According to ML-r2SCAN+U, hexagonal CsV₃F₉ (P6/mmm, #191) has a spin polarization of the current of 100 %.

At the ML-r²SCAN level, rhombohedral MnSc₃Si₄ (R3, #146) shows a spin polarization of the current of -8 %.

According to ML-r²SCAN, monoclinic Fe₂NSe₃ (Pm, #6) has a spin polarization of the current of 25 %.

According to ML-r²SCAN, NbAl2V2Ni (Immm) has a spin polarization of the current of -2 %.

At the ML-r²SCAN level, CsCu2CeF8 (I422) shows a spin polarization of the current of 97 %.

According to ML-r²SCAN, tetragonal Y₂VScO (P4/mmm, #123) has a spin polarization of the current of -16 %.

At the ML-r²SCAN level, NiRhPt (Cm) shows a spin polarization of the current of 1 %.

According to ML-r2SCAN+U, orthorhombic CaNi₁₀Bi₂O₁₈ (Cmcm, #63) has a spin polarization of the current of 99 %.